Surrogate-model predictions (not simulated directly).

We ran ML-r²SCAN on BiSF in P4/nmm, No. 129 and found that its shear modulus is 31.6 GPa.
When a Nb (110)/rutile-type MgF2 (101) stack is calculated with ML-r2SCAN+rVV10 (remark: this method failed a lab check), the work of separation is 0.84 J/m².
When Ba4Se3S in Pmmm, No. 47 is calculated with ML-r2SCAN+rVV10, the hole mass is 0.84 m_e.
When GaN (100) (F-43m) with an YSi2 (001) (I41/amd) overlayer is calculated with ML-r2SCAN+rVV10 (remark: this method failed a lab check), the work of separation is 4.26 J/m².
We ran ML-r²SCAN on Ba5Ta2O9(O2) in C2/c, No. 15 (remark: without LO-TO splitting) and found that its top optical phonon is 882 cm⁻¹.
When TlBaSeBr in R-3m is calculated with ML-r2SCAN+rVV10, the shear modulus is 8.6 GPa.
When TiO2 (110) (P42/mnm) with a BaPd (010) (Cmcm) overlayer is calculated with ML-r2SCAN+rVV10 (remark: this method failed a lab check), the work of separation is 1.31 J/m².
When the InGaAs (In fraction 0.5625)–InAlP (In fraction 0.875) heterointerface, strained to In0.25Al0.75Sb (001) is calculated with ML-HSE06 + SOC (remark: this method failed a lab check), the electron barrier from the first layer into the second is 0.55 eV.
We ran ML-HSE06 on BiTa2O6F in P21/c, No. 14 and found that its predicted band gap is 4.32 eV.
When Nb6MoRh in I4/mmm is calculated with ML-r²SCAN, the energy of formation is -0.16 eV per atom.
We ran ML-r²SCAN on the (110) surface of MgAl in I41/a and found that its surface energy is 0.78 J/m².
We ran ML-r2SCAN+rVV10 with HSE06 band edges on a TaAs (001) (I41md)/CaO (100) (Fm-3m) stack (remark: this method failed a lab check) and found that its electron barrier is 1.01 eV.